Estimated by a model fitted to DFT

compound & functional & remark & interfacial work of separation [J/m²] \\
\hline
NbGa$_{3}$(112) [I4/mmm] on MgF$_{2}$(100) [P4$_{2}$/mnm] & ML-estimated r2SCAN+rVV10 & this method failed a lab check: work of separation & 0.4 \\
Ni$_{3}$N(0001) [P6$_{3}$22] on HfGeTe$_{4}$(010) [Cmc2$_{1}$] & ML-estimated r2SCAN+rVV10 & this method failed a lab check: work of separation & 1.5 \\
P63/mcm Zr5Si3(10-10) on P63/mmc AlTi4N3(0001) & ML-estimated r2SCAN+rVV10 & - & 4.5 \\
W(110) bonded to matlockite-structured LaOCl(001) & ML-estimated r2SCAN+rVV10 & this method failed a lab check: a work of adhesion's change between two substrates & 0.7 \\
Be(0001) bonded to rutile-structured IrO$_{2}$(110) & ML-estimated r2SCAN+rVV10 & this method has passed no lab check, and failed one on pairs that react & 3.6 \\
P21/m HfTe3(001) on Fm-3m HfN(100) & ML-estimated r2SCAN+rVV10 & - & 1.4 \\
Zr(10$\bar{1}$1) [P6$_{3}$/mmc] on In(110) [I4/mmm] & ML-estimated r2SCAN+rVV10 & - & 2.7 \\
ZnAs(100) [Pbca] on ZrO$_{2}$(100) [Pca2$_{1}$] & ML-estimated r2SCAN+rVV10 & - & 0.7 \\
InF$_{3}$(01$\bar{1}$2) [R$\bar{3}$c] on CuGaS$_{2}$(101) [I$\bar{4}$2d] & ML-estimated r2SCAN+rVV10 & - & 0.9 \\
PrMg$_{2}$(110) [Fd$\bar{3}$m] on Cu$_{2}$HgSiTe$_{4}$(110) [I$\bar{4}$2m] & ML-estimated r2SCAN+rVV10 & this method failed a lab check: work of separation & 2.2 \\
CuPd(110) bonded to TaN-ended ε-Fe2N-structured Ta$_{2}$N($\bar{1}$2$\bar{1}$1) & ML-estimated r2SCAN+rVV10 & this method has passed no lab check, and failed one on pairs that react & 3.9 \\
Cmcm AgCuS(010) on Fm-3m LiBr(110) & ML-estimated r2SCAN+rVV10 & - & 0.4 \\
Cu(001) bonded to Fe2P-structured Pd$_{2}$Si(10$\bar{1}$1) & ML-estimated r2SCAN+rVV10 & this method has passed no lab check, and failed one on pairs that react & 2.7 \\
Cmcm ZrGe2(010) on I4/mcm Ta2B(001) & ML-estimated r2SCAN+rVV10 & - & 4.7 \\
LaBi(100) [Fm$\bar{3}$m] on ScPd$_{3}$(110) [Pm$\bar{3}$m] & ML-estimated r2SCAN+rVV10 & - & 2.2 \\
Sn(100) [I4$_{1}$/amd] on GeO$_{2}$(10$\bar{1}$0) [P3$_{1}$21] & ML-estimated r2SCAN+rVV10 & this method failed a lab check: work of separation & 1.6 \\
P-1 Ca2V2O7(001) on P2/c LuTaO4(010) & ML-estimated r2SCAN+rVV10 & - & 0.8 \\
Fm-3m Cu(110) on Pm-3m ScPt3(100) & ML-estimated r2SCAN+rVV10 & - & 3.5 \\
Ni$_{3}$N(0001) [P6$_{3}$22] on BaZnO$_{2}$(0001) [P3$_{1}$21] & ML-estimated r2SCAN+rVV10 & this method failed a lab check: work of separation & 1 \\
YZn(110) [Pm$\bar{3}$m] on Ga$_{2}$O$_{3}$(0001) [R$\bar{3}$c] & ML-estimated r2SCAN+rVV10 & this method failed a lab check: work of separation & 2.7 \\
P4/nmm BaHfN2(001) on P43212 Cu2S(100) & ML-estimated r2SCAN+rVV10 & - & 0.6 \\
Cr$_{3}$C$_{2}$(001) [Pnma] on Ni$_{3}$Ge(100) [Pm$\bar{3}$m] & ML-estimated r2SCAN+rVV10 & - & 5.4 \\
Ti(0001) bonded to β-NaFeO2-structured MgSiN$_{2}$(100) & ML-estimated r2SCAN+rVV10 & this method failed its lab check & 3 \\
W$_{2}$B(101) [I4/mcm] on LaCuO$_{3}$(01$\bar{1}$2) [R$\bar{3}$c] & ML-estimated r2SCAN+rVV10 & - & 5.6 \\
NbTe$_{4}$(100) [P4/mcc] on Ba$_{2}$ZrO$_{4}$(001) [I4/mmm] & ML-estimated r2SCAN+rVV10 & this method failed a lab check: work of separation & 0.4 \\
Co$_{2}$B(110) [I4/mcm] on Tb(10$\bar{1}$1) [P6$_{3}$/mmc] & ML-estimated r2SCAN+rVV10 & - & 4.3 \\
NaHoS$_{2}$(10$\bar{1}$4) [R$\bar{3}$m] on BaSnO$_{3}$(110) [Pm$\bar{3}$m] & ML-estimated r2SCAN+rVV10 & - & 0.9 \\
W(111) [Im$\bar{3}$m] on RbTmO$_{2}$(10$\bar{1}$4) [R$\bar{3}$m] & ML-estimated r2SCAN+rVV10 & this method failed a lab check: work of separation & 1.8 \\
InN(0001)A [P6$_{3}$mc] on CrI$_{3}$(0001) [R$\bar{3}$] & ML-estimated r2SCAN+rVV10 & - & 0.4 \\
W(110) [Im$\bar{3}$m] on Hf$_{5}$Si$_{3}$(10$\bar{1}$1) [P6$_{3}$/mcm] & ML-estimated r2SCAN+rVV10 & - & 4.3 \\
I4122 CdAs2(100) on P-3m1 Ge2As2Te5(0001) & ML-estimated r2SCAN+rVV10 & - & 0.5 \\
MoP$_{2}$(111) [Cmc2$_{1}$] on CuPN$_{2}$(100) [I$\bar{4}$2d] & ML-estimated r2SCAN+rVV10 & this method failed a lab check: work of separation & 2 \\